Learned estimates of DFT results for known or invented materials (not first-principles results).

We ran ML-r²SCAN+rVV10 on NaInI$_2$ in R3m, no. 160 and found that its shear modulus is 6.5 GPa.
We ran ML-r²SCAN on Hf3Zr6CO6 in P3m1 and found that its shear modulus is 114 GPa.